amorphous Si-Al-Y-Mg-O-N (cation ratio Si:Al:Y:Mg = 55:27:13:5, N/(N+O) = 0.27) was studied in an ML model of a learned potential, where its mass density (ρ) equals 3.09 g cm⁻³.